{"compound": "monoclinic Na12 O24 Rb1", "space_group": "P2/m, no. 10", "method": "ML-DFT-r2SCAN", "predicted energy gap [eV]": 0.00}
{"compound": "orthorhombic Ga2 Mo1 Rh3 Ru3 Ti5", "space_group": "Amm2, no. 38", "method": "ML-DFT-r2SCAN", "predicted energy gap [eV]": 0.00}